Values estimated by a neural network for real and hypothetical materials (not simulated directly):

Mg2TeSe in Cm, at 300 K by ML-r²SCAN+rVV10 => k<sub>L</sub> (no isotope scattering) 9.8 W/(m·K)
monoclinic At1 Se2 in C2, temperature: 300 K by ML-r²SCAN+rVV10 => k<sub>L</sub> (no isotope scattering) 0.75 W/(m·K)
LiInTe2 in R-3m, at 300 K by ML-r²SCAN+rVV10 => k<sub>L</sub> (no isotope scattering) 1.29 W/(m·K)
orthorhombic Ag4 Ho3 S8 Sm1 in Cmce, temperature: 300 K by ML-r²SCAN+rVV10 => k<sub>L</sub> (no isotope scattering) 0.86 W/(m·K)
trigonal Ba3 Mg1 O6 Zn2 in P3<sub>1</sub>12, temperature: 300 K by ML-DFT (r2SCAN) => k<sub>L</sub> (no isotope scattering) 2.21 W/(m·K)
monoclinic Ca1 Cd7 Sb8 Sr4 in C2/m by ML-r²SCAN+rVV10 => isotopically pure average lattice thermal conductivity at room temperature (r2SCAN, BTE) 0.86 W/(m·K)
triclinic Bi4 Na2 O7 in P-1, temperature: 300 K by ML-DFT (r2SCAN) => k<sub>L</sub> (no isotope scattering) 1.04 W/(m·K)
AgBi2SbS6 in R3, at 300 K by ML-r²SCAN+rVV10 => k<sub>L</sub> (no isotope scattering) 0.88 W/(m·K)
trigonal Ge3 Ir1 O8 in P3<sub>2</sub>21 by ML-DFT (r2SCAN) => isotopically pure average lattice thermal conductivity at room temperature (r2SCAN, BTE) 4.6 W/(m·K)
orthorhombic Ag1 In1 S1 Te1 in I2<sub>1</sub>2<sub>1</sub>2<sub>1</sub> by ML-r²SCAN+rVV10 => isotopically pure average lattice thermal conductivity at room temperature (r2SCAN, BTE) 0.59 W/(m·K)
triclinic Ba1 Hf1 O1 S2 in P-1, temperature: 300 K by ML-r²SCAN+U => k<sub>L</sub> (no isotope scattering) 2.56 W/(m·K)
monoclinic Be7 O11 Si2 in P2<sub>1</sub>, temperature: 300 K by ML-r²SCAN+U => k<sub>L</sub> (no isotope scattering) 65 W/(m·K)
tetragonal Ga2 N4 Sn1 Zn1 in I-4, temperature: 300 by ML-DFT (r2SCAN) => isotopically pure average lattice thermal conductivity at room temperature (r2SCAN, BTE) 78 W/(m·K)
Na12Ag2SbAs2P3Au4 in Amm2, temperature: 300 by ML-DFT (r2SCAN) => isotopically pure average lattice thermal conductivity at room temperature (r2SCAN, BTE) 0.79 W/(m·K)
orthorhombic Ir1 Sc1 Se3 in Pnma by ML-r²SCAN+rVV10 => isotopically pure average lattice thermal conductivity at room temperature (r2SCAN, BTE) 5.3 W/(m·K)
monoclinic Cr1 Fe1 O12 Rb1 Se2 Sr2 in P2<sub>1</sub>, temperature: 300 K by ML-r²SCAN+U => k<sub>L</sub> (no isotope scattering) 1.82 W/(m·K)
Sm2Al3Cr2S6I3 in P21/c, at 300 K by ML-r²SCAN+rVV10 => k<sub>L</sub> (no isotope scattering) 1.03 W/(m·K)
orthorhombic Ag2 Cs2 Te4 Ti1 in C222 by ML-r²SCAN+rVV10 => isotopically pure average lattice thermal conductivity at room temperature (r2SCAN, BTE) 0.73 W/(m·K)
monoclinic La1 S2 in C2/m, temperature: 300 by ML-DFT (r2SCAN) => isotopically pure average lattice thermal conductivity at room temperature (r2SCAN, BTE) 5.5 W/(m·K)
orthorhombic Mn3 Se4 Sn1 in Pmn2<sub>1</sub>, temperature: 300 K by ML-r²SCAN+rVV10 => k<sub>L</sub> (no isotope scattering) 1.73 W/(m·K)
triclinic Al2 Ca1 N4 Si1 in P-1, temperature: 300 K by ML-DFT (r2SCAN) => k<sub>L</sub> (no isotope scattering) 17.6 W/(m·K)
monoclinic ordered Rb<sub>2</sub>Mg<sub>0.5</sub>Cd<sub>5.5</sub>SiAs<sub>6</sub> in C2/c, temperature: 300 by ML-DFT (r2SCAN) => isotopically pure average lattice thermal conductivity at room temperature (r2SCAN, BTE) 0.55 W/(m·K)
CuMgInTe3 in I-42d, temperature: 300 by ML-DFT (r2SCAN) => isotopically pure average lattice thermal conductivity at room temperature (r2SCAN, BTE) 6.5 W/(m·K)
Na3V3P2C4S21 in P21, at 300 K by ML-DFT (r2SCAN) => k<sub>L</sub> (no isotope scattering) 0.47 W/(m·K)
triclinic Al1 Ga1 Nd1 O6 Tb1 in P-1, temperature: 300 K by ML-DFT (r2SCAN) => k<sub>L</sub> (no isotope scattering) 6.1 W/(m·K)
monoclinic Ba2 Ge1 O8 Sn2 in Cm by ML-DFT (r2SCAN) => isotopically pure average lattice thermal conductivity at room temperature (r2SCAN, BTE) 3.03 W/(m·K)
monoclinic O9 Pd2 S1 Zr4 in C2, temperature: 300 K by ML-r²SCAN+rVV10 => k<sub>L</sub> (no isotope scattering) 6.2 W/(m·K)
orthorhombic As1 Co2 Rb1 S4 in Ama2, temperature: 300 by ML-DFT (r2SCAN) => isotopically pure average lattice thermal conductivity at room temperature (r2SCAN, BTE) 0.78 W/(m·K)
tetragonal Ga1 Mg5 Nb5 O21 Ti1 in P4<sub>2</sub>nm, temperature: 300 K by ML-DFT (r2SCAN) => k<sub>L</sub> (no isotope scattering) 4.2 W/(m·K)
triclinic Cu3 O8 P2 in P-1, temperature: 300 K by ML-DFT (r2SCAN) => k<sub>L</sub> (no isotope scattering) 5.8 W/(m·K)
orthorhombic Ag1 Cd2 Ge2 S6 Tl1 in I222, temperature: 300 by ML-DFT (r2SCAN) => isotopically pure average lattice thermal conductivity at room temperature (r2SCAN, BTE) 0.43 W/(m·K)
SnBr2F2 in I4/mmm, at 300 K by ML-DFT (r2SCAN) => k<sub>L</sub> (no isotope scattering) 1.51 W/(m·K)